These calculated values have been blurred a little, so none is exact.

The predicted E_bind for (V_Si–H_i)• formed from V_Si× + H_i• (> 0 is attractive) for the (V_Si + H_i) complex in HfSiO4 (hafnium silicate) (I41/amd) (remark: the host may rearrange around v_Si–H_i(+1); v_Si(0) can rearrange into a lower defect; v_Si can rearrange into a lower defect), using approximate PBE0, is 2.96 eV.
Our approximate PBE0 estimate of the E_bind for (Al_Hf–Si_Hf)× formed from Al_Hf× + Si_Hf× (> 0 is attractive) for Al on Hf's site next to Si on Hf's site in HfZrO4 (Pc, an ordered alloy) is 0.55 eV.
The ΔEm for 3D migration for vacancy-assisted diffusion of substitutional Re on Ti sites in rock salt titanium carbide (remark: The search reached its limit of time before it had tried every likely hop, so a lower path is likelier than usual; The C atoms round a vacancy of Ti can bond to each other in many ways, of which a search meets only some), according to approximate r2SCAN, is 4.6 eV.
Property: (2+/+) charge transition level above the VBM; system: the (Ga_Hf + Ta_Hf) complex in HfZrO4 (HZO) (Pc, ordered arrangement of the alloy atoms) (remark: the host may rearrange around Ga_Hf–Ta_Hf(+2)); approximate r2SCAN value: -0.3 eV.
The approximate HSE06 data give the metastable (5+/4+) charge transition level above the VBM for the (Li_Ga + N_O) complex in β-gallium oxide (C2/m) (remark: Li_Ga–N_O(+5) has rearranged away from the named sites; the host may rearrange around Li_Ga–N_O(+5); Li_Ga–N_O(+5) may not be converged) as about 0.86 eV.
For a system consisting of the In0.25Ga0.75N/GaN(0001) interface, the approximate r2SCAN conduction band offset ΔEc (positive if lower in GaN) is -0.7 eV.
Approximate r2SCAN | the (La_Zr + La_Zr) complex in HfZrO4 (HZO) (Pc, ordered arrangement of the alloy atoms) (remark: La_Zr–La_Zr(+1) has rearranged away from the named sites; the host may rearrange around La_Zr–La_Zr(+1); a lower state of La_Zr–La_Zr(+1) may be missing; La_Zr–La_Zr(0) has rearranged away from the named sites; the host may rearrange around La_Zr–La_Zr(0)) | (+/0) charge transition level above the VBM | about 0.60 eV
For vacancy-assisted diffusion of substitutional S on As sites in ordered zinc blende InGaAs2 (q = +2) (remark: The search reached its limit of time before it had tried every likely hop, so a lower path is likelier than usual; The guest and the vacancy have formal charges of one sign, so they may repel, and be kept together only by the definition), the migration energy (Em) parallel to [0 1 0] expected from approximate r2SCAN is 1.6 eV.
In approximate r2SCAN, the solute-vacancy binding energy (positive when binding is favorable) associated with vacancy-assisted diffusion of substitutional Cr on Nb sites in bcc niobium is about 0.25 eV.
